* monoclinic WRb₂Cl₆ (201̄) surface [C2/m], from the bulk band edges: ML-r²SCAN+U+rVV10 ionization potential 5.91 eV
* orthorhombic Al₂HfAs₂O₁₀ [Cmm2]: ML-r²SCAN+rVV10 bulk modulus 246 GPa
* amorphous iron-niobium-boron (71 at.% Fe, 18 at.% Nb and 11 at.% B): ML-r2SCAN (remark: a learned potential made the glass) E_form 0.09 eV per atom
* Sn (100)/ZrO₂ (1̄11) (baddeleyite structure) stack: ML-r²SCAN+rVV10 with HSE06 band edges n-type Schottky barrier 1.33 eV
* β-Ga₁.₂₅Al₀.₇₅O₃/β-Ga₁.₇₅In₀.₂₅O₃ heterojunction on a (2̄01) β-In₀.₂₅Ga₁.₇₅O₃ substrate: an ML model of a dielectric-dependent hybrid + SOC (remark: this method failed a lab check) valence band offset of β-Al₀.₇₅Ga₁.₂₅O₃ with respect to β-In₀.₂₅Ga₁.₇₅O₃ -0.14 eV
* β-Al1.25Ga0.75O3/β-Al1.25In0.25Ga0.5O3 on β-Al1.5In0.5O3(−201): an ML model of a dielectric-dependent hybrid + SOC (remark: this method failed a lab check) valence band offset of β-Al₁.₂₅Ga₀.₇₅O₃ with respect to β-Al₁.₂₅In₀.₂₅Ga₀.₅O₃ -0.16 eV
* Zn₀.₉₃₇₅Mg₀.₀₆₂₅O/Al₀.₆₂₅In₀.₃₇₅N heterojunction on a (101̄0) GaN substrate: ML-HSE06 + SOC (remark: this method failed a lab check) valence band offset of Mg₀.₀₆₂₅Zn₀.₉₃₇₅O with respect to In₀.₃₇₅Al₀.₆₂₅N 0.03 eV
* Ge/AlSb heterojunction on a (001) InAs₀.₆₈₇₅P₀.₃₁₂₅ substrate: ML-HSE06 + SOC (remark: this method failed a lab check) valence band offset of Ge with respect to AlSb 0.51 eV
* In (101) contact to ML ZrNCl: ML-r²SCAN+rVV10 with HSE06 band edges (remark: this method failed a lab check) n-type Schottky barrier 0.16 eV
* amorphous gallium-arsenic-tellurium-selenium (32 at.% Ga, 12 at.% As, 30 at.% Te and 26 at.% Se): ML-r²SCAN+rVV10 (remark: a learned potential made the glass) Young's modulus E 29.3 GPa
* orthorhombic Mg₆AsPN₂ [Imm2], S incorporated on the As sublattice: an ML model of the study of a defect (r²SCAN+rVV10, against HSE06's band edges) (remark: further charges may be stable) defect formation energy at mid-gap under the most favorable growth conditions 0.08 eV
* amorphous germanium-arsenic-tellurium-selenium (3 at.% Ge, 8 at.% As, 60 at.% Te and 29 at.% Se): ML-r²SCAN+D3 (remark: a learned potential made the glass) E_form 0.07 eV per atom